These calculated values have been blurred a little, so none is exact.

Estimated segregation energy (from the interior of AlN) for the AlN/GaN(0001) heterojunction with an interfacial Se_N defect (2.85×10¹⁴ per cm²) (approximate r²SCAN): -0.96 eV.
With approximate r²SCAN, the segregation energy (from the interior of Si) for Zn incorporated on Ge or Si sites at the boundary between the Si$_{0.75}$Ge$_{0.25}$ layer and the underlying Si(110) (1.19×10¹⁴ per cm²) (remark: the alloy is an ordered stand-in) is about -0.22 eV.
Within approximate HSE06, the segregation energy (from the interior of GaN) for the In$_{0.25}$Ga$_{0.75}$N/GaN(0001) heterojunction with an interfacial F interstitial (2.85×10¹⁴ per cm²) comes to -0.65 eV.
The segregation energy (from the interior of Si0.75Ge0.25) that approximate r²SCAN assigns to the Si-on-Si$_{0.75}$Ge$_{0.25}$(001) heterojunction with Tl incorporated on an interfacial Ge or Si lattice site (0.83×10¹⁴ per cm²) (remark: the alloy is an ordered stand-in) is 0.03 eV.
